Estimated by a model fitted to DFT

Calculations on Ga replacing a C atom next to a missing C atom in 3C-SiC with ML-predicted HSE06 (remark: shallow levels aren't counted) yield a transition level above valence band (+1/0) of 1.96 eV.

With surrogate HSE06, we obtain for Be on Hf's site next to Fe on Hf's site in HfO2 [Pca21] (remark: shallow levels aren't counted) a transition level above valence band (+1/0) of 0.87 eV.

With ML-estimated HSE06, we obtain for a nearest-neighbor pair of a F atom at an interstitial site and Re in place of one Si atom in hafnon (HfSiO4) (remark: shallow levels aren't counted) a transition level for +1/0 relative to the VBM of 3.25 eV.

Calculations on the first-neighbour pair formed by F occupying one O site and the Mn-on-Ge substitution in α-quartz GeO2 [P3121] with ML-estimated HSE06 (remark: shallow levels aren't counted) yield an energy of the +2/+1 transition above the valence band top of 1.23 eV.